At the ML-r2SCAN+D3 level, Ge$_{0.26}$As$_{0.2}$Te$_{0.43}$Se$_{0.11}$ glass (remark: a learned potential made the glass) shows an E$_{form}$ of 0.05 eV per atom. At the ML-r2SCAN+D3 level, Ge$_{0.39}$Si$_{0.05}$Sb$_{0.13}$Se$_{0.31}$S$_{0.12}$ glass (remark: a learned potential made the glass) shows an E$_{form}$ of -0.10 eV per atom. At the ML-r2SCAN+D3 level, Ge$_{0.42}$As$_{0.13}$S$_{0.45}$ glass (remark: a learned potential made the glass) shows an E$_{form}$ of -0.13 eV per atom. At the ML-r2SCAN+D3 level, amorphous Ge17Si18S65 (remark: a learned potential made the glass) shows an E$_{form}$ of -0.46 eV per atom. According to ML-r2SCAN, La$_{0.48}$Si$_{0.26}$Al$_{0.26}$O$_{1.63}$ glass (remark: a learned potential made the glass) has an E$_{form}$ of -3.41 eV per atom. According to ML-r2SCAN, amorphous S65Sc35 oxide (remark: a learned potential made the glass) has an E$_{form}$ of -2.63 eV per atom. At the ML-r2SCAN+D3 level, Al$_{0.39}$As$_{0.13}$Sb$_{0.07}$Se$_{0.41}$ glass (remark: a learned potential made the glass) shows an E$_{form}$ of -0.72 eV per atom. At the ML-r2SCAN+D3 level, Ga$_{0.15}$Ta$_{0.06}$As$_{0.29}$Se$_{0.5}$ glass (remark: a learned potential made the glass) shows an E$_{form}$ of -0.32 eV per atom. At the ML-r2SCAN level, La$_{0.44}$Sc$_{0.32}$Y$_{0.24}$O$_{1.5}$ glass (remark: a learned potential made the glass) shows an E$_{form}$ of -3.43 eV per atom. According to ML-r2SCAN, amorphous Al47Si40Mg13 oxide (remark: a learned potential made the glass) has an E$_{form}$ of -3.01 eV per atom. According to ML-r2SCAN, La$_{0.43}$Mg$_{0.37}$Si$_{0.2}$O$_{1.415}$ glass (remark: a learned potential made the glass) has an E$_{form}$ of -3.28 eV per atom. According to ML-r2SCAN, Y$_{0.42}$Al$_{0.38}$Si$_{0.13}$Ti$_{0.07}$O$_{1.6}$ glass (remark: a learned potential made the glass) has an E$_{form}$ of -3.40 eV per atom. According to ML-r2SCAN, Si$_{0.55}$Y$_{0.38}$Mg$_{0.07}$O$_{1.74}$ glass (remark: a learned potential made the glass) has an E$_{form}$ of -3.27 eV per atom. At the ML-r2SCAN level, silicon magnesium oxynitride glass (Mg/(Si+Mg) = 0.1, N/(N+O) = 0.36) (remark: a learned potential made the glass) shows an E$_{form}$ of -2.14 eV per atom. According to ML-r2SCAN, Ta$_{0.75}$Y$_{0.25}$O$_{2.25}$ glass (remark: a learned potential made the glass) has an E$_{form}$ of -3.04 eV per atom. According to ML-r2SCAN, Si$_{0.44}$Ta$_{0.38}$Sc$_{0.18}$O$_{2.1}$ glass (remark: a learned potential made the glass) has an E$_{form}$ of -3.05 eV per atom.